Ca5Au2 on AlAs(001) by ML-r2SCAN => interface energy per unit area -0.87 J/m2
Rh2P in contact with InAs(001) by ML-r2SCAN => interface energy per unit area 1.00 J/m2
Ta in contact with CdTe(110) by ML-r2SCAN => interface energy per unit area 0.88 J/m2
MgIn in contact with InAs(110) by ML-r2SCAN => interface energy per unit area 0.21 J/m2